* scheelite-type SrZnF<sub>4</sub>(112) slab: ML-r2SCAN ionization energy 8.16 eV
* magnesium selenide (MgSe) (F-43m), (110) slab: ML-r2SCAN ionization energy 6.48 eV
* BeOs/HfSiO<sub>4</sub> interface: ML-r2SCAN (remark: a learned potential made the glass; this method failed a lab check) effective work function 4.31 eV
* As<sub>39</sub>Sb<sub>15</sub>S<sub>6</sub>Te<sub>27</sub>Ga<sub>13</sub> glass: ML-r2SCAN+D3 (remark: a learned potential made the glass) formation energy -0.06 eV/atom